CuBiSe2 in I-42d, Se on Bi's site, in the growth that favours it most by ML-r2SCAN with HSE06 band edges (remark: further charges may be stable) → defect formation energy with EF halfway between the VBM and CBM 1.0 eV
FrIBr2 in Pnma, no. 62 by ML-HSE06 hybrid DFT → estimated band-gap energy 3.2 eV
Ti3AlPd in C2/m, no. 12 by ML-r2SCAN meta-GGA → formation enthalpy -0.4 eV atom⁻¹
Ba2CaSi2O7 in P-421m, no. 113 by ML-r2SCAN meta-GGA → optical dielectric constant calculated with r2SCAN 2.9
SrHfO3/Ca0.5Pb0.5ZrO3 heterojunction, coherently strained to (001)-oriented CaHf0.25Ti0.75O3 by an ML model of a dielectric-dependent hybrid with spin–orbit coupling (remark: this method failed a lab check) → conduction band offset Ec(Ca0.5Pb0.5ZrO3) − Ec(SrHfO3) -0.5 eV
Mg2HfSe4 in Pbam, no. 55 by ML-r2SCAN+rVV10 → compression modulus 59 GPa
BaCaCeZrO6 in P21 by ML-r2SCAN meta-GGA → modulus of rigidity (G) 62 GPa
CaAl2S3 in C2/m, no. 12 by ML-r2SCAN meta-GGA → estimated band-gap energy 2.2 eV